Machine-learning estimates, not calculations

Pnma Pt3Ge2(100) on P-6m2 TaN(11-20) was studied in ML-predicted r2SCAN+rVV10, where its interfacial work of separation equals 3.3 J/m^2. the ThRh3(100)/LiCoO2(10-14) interface was studied in ML-predicted r2SCAN+rVV10 (remark: this method failed a lab check: work of separation), where its interfacial work of separation equals 2.4 J/m^2. Within ML-predicted r2SCAN+rVV10, P4/mbm Nb3Si2(100) on Im-3m Nb(110) is found to have an interfacial work of separation of 4.1 J/m^2. Within ML-predicted r2SCAN+rVV10, the YCu5(10-10)/AgAlO2(11-20) interface (remark: this method failed a lab check: work of separation) is found to have an interfacial work of separation of 2.7 J/m^2. Within ML-predicted r2SCAN+rVV10, CuPd(110) on MoO2(100) (tugarinovite structure) (remark: this method has passed no lab check, and failed one on pairs that react) is found to have an interfacial work of separation of 1.6 J/m^2. Within ML-predicted r2SCAN+rVV10, the Ti2GaN(0001)/La2Si2O7(001) interface (remark: this method failed a lab check: work of separation) is found to have an interfacial work of separation of 1.7 J/m^2. the SrAg5(0001)/Ni3Ge(111) interface was studied in ML-predicted r2SCAN+rVV10, where its interfacial work of separation equals 2.5 J/m^2. the body-centered cubic W(100)/ThS2(100) interface was studied in ML-predicted r2SCAN+rVV10 (remark: this method failed a lab check: work of separation), where its interfacial work of separation equals 2.4 J/m^2.